Estimates from a network trained on simulations (not simulated directly):

[ML-RPBE] Si3SbTe4As3Se4 (R3m), (41-50) surface: energy of hydrogen adsorption with the revised Perdew–Burke–Ernzerhof (RPBE) functional = 0.00 eV
[ML-RPBE] Zr-Mn-Ga compound ZrMn2Ga5 (I4/mmm), (114) surface plane: energy of carbon adsorption with the revised Perdew–Burke–Ernzerhof (RPBE) functional = 2.68 eV
[an ML model of the study of adsorption in HSE06+D4 (starting from r²SCAN's structures)] ZrAs2P2IrPt6 (P63/mmc), (0001) surface plane: HSE06+D4 adsorption energy of oxygen = 0.81 eV
[an ML model of the study of adsorption in HSE06+D4 (starting from r²SCAN's structures)] Pd5As3 (C2/c), (31-2) surface: E_ads of OH (HSE06+D4) = 0.41 eV
[ML-RPBE] Ti-Cr-Tc compound TiCrTc2 (Fm-3m), (331) surface plane: *CO adsorption energy ΔE from RPBE = -2.01 eV
[an ML model of the study of adsorption in HSE06+D4 (starting from r²SCAN's structures)] Sm3Ni6Ge2 (Im-3m), (110) surface: HSE06+D4 adsorption energy of hydrogen = -1.39 eV
[ML-RPBE] La-Ir-V compound La2Ir2V (C2/c), (11-1) surface plane: energy of hydrogen adsorption with the revised Perdew–Burke–Ernzerhof (RPBE) functional = -0.65 eV
[ML-RPBE] Yb-Ir-In compound Yb3Ir2In4 (P-6), (10-10) surface plane: *CH3 adsorption energy ΔE from RPBE = 0.61 eV
[ML-r2SCAN meta-GGA] zirconium iron boride (ZrFeB3) (P-6m2), (0001) surface plane: E_ads(H) from r2SCAN = -0.89 eV
[ML-r2SCAN meta-GGA] SrFe2Al9 (P6/mmm), (21-32) surface: E_ads(O) from r2SCAN = -2.25 eV
[an ML model of the study of adsorption in HSE06+D4 (starting from r²SCAN+rVV10's structures)] Li-V-In compound Li2V2In (R3m), (10-11) surface plane: E_ads of CO (HSE06+D4) = -2.20 eV
[ML-r2SCAN meta-GGA] ruthenium gold chloride (RuAuCl2) (P-3m1), (10-10) surface plane: E_ads(H) from r2SCAN = 0.01 eV
[an ML model of the study of adsorption in HSE06+D4 (starting from r²SCAN's structures)] cadmium metastannate (R-3), (0001) surface plane: E_ads of OH (HSE06+D4) = 2.52 eV
[ML-RPBE] Ba-Cu-Sn compound BaCu2Sn2 (I4/mmm), (100) surface plane: energy of oxygen adsorption with the revised Perdew–Burke–Ernzerhof (RPBE) functional = -0.55 eV
[ML-RPBE] Ti3O4C (Cmcm), (023) surface plane: energy of hydrogen adsorption with the revised Perdew–Burke–Ernzerhof (RPBE) functional = -0.29 eV
[ML-RPBE] MgO26P2Zn8Ga3N8 (Pm), (12-1) surface: energy of hydrogen adsorption with the revised Perdew–Burke–Ernzerhof (RPBE) functional = -1.22 eV
[ML-RPBE] nickel beryllium phosphide (Ni5Be4P) (P4/mmm), (001) surface plane: energy of carbon adsorption with the revised Perdew–Burke–Ernzerhof (RPBE) functional = 2.63 eV
[ML-RPBE] rhodium lanthanum telluride (RhLaTe) (P213), (100) surface plane: *OH adsorption energy ΔE from RPBE = -0.99 eV
[ML-RPBE] thallium molybdenum oxide (TlMoO4) (C2/c), (010) surface plane: energy of sulfur adsorption with the revised Perdew–Burke–Ernzerhof (RPBE) functional = 1.33 eV
[an ML model of the study of adsorption in HSE06 (starting from r²SCAN's structures)] rubidium dysprosium oxide (Rb5DyO4) (Pmmn), (021) surface plane: HSE06 adsorption energy of H2O = -0.96 eV
[ML-RPBE] samarium zirconium nitride (SmZr2N3) (P-3m1), (11-22) surface plane: energy of nitrogen adsorption with the revised Perdew–Burke–Ernzerhof (RPBE) functional = 0.31 eV
[ML-RPBE] gold cadmium oxide (Au4CdO7) (C222), (010) surface plane: *CO adsorption energy ΔE from RPBE = -0.90 eV
[ML-RPBE] Y-Ni-Al compound YNi4Al3 (R-3m), (01-18) surface plane: energy of hydrogen adsorption with the revised Perdew–Burke–Ernzerhof (RPBE) functional = -0.64 eV
[ML-r2SCAN meta-GGA] Ru-Ir compound RuIr2 (P-3m1), (0001) surface plane: E_ads(C) from r2SCAN = 2.09 eV
[ML-r2SCAN meta-GGA] K-Na compound K2Na5 (C2/c), (101) surface plane: E_ads(H) from r2SCAN = -0.18 eV
[an ML model of the study of adsorption in HSE06 (starting from r²SCAN's structures)] Pt2MnGe2O7 (P-421m), (001) surface plane: HSE06 adsorption energy of CO = -1.14 eV
[ML-RPBE] manganese iron germanide (MnFeGe2) (Cm), (51-2) surface plane: energy of carbon adsorption with the revised Perdew–Burke–Ernzerhof (RPBE) functional = 2.48 eV
[an ML model of the study of adsorption in HSE06+D4 (starting from r²SCAN's structures)] Y2RhIrW2O12 (Pc), (010) surface plane: HSE06+D4 adsorption energy of hydrogen = -1.17 eV
[an ML model of the study of adsorption in HSE06+D4 (starting from r²SCAN's structures)] ordered LuGa0.5Al1.5 (R-3m), (02-21) surface plane: E_ads of OH (HSE06+D4) = -2.04 eV
[an ML model of the study of adsorption in HSE06+D4 (starting from r²SCAN's structures)] bismuth indium tin sulfide (BiIn4SnS8) (R3m), (11-20) surface plane: E_ads of CO (HSE06+D4) = -0.46 eV
[ML-RPBE] Ho-Ni-In compound Ho4Ni10In21 (C2/m), (001) surface plane: energy of hydrogen adsorption with the revised Perdew–Burke–Ernzerhof (RPBE) functional = -0.24 eV
[ML-RPBE] Hf-La-Ni compound Hf2LaNi (Fm-3m), (110) surface plane: *CO adsorption energy ΔE from RPBE = -2.49 eV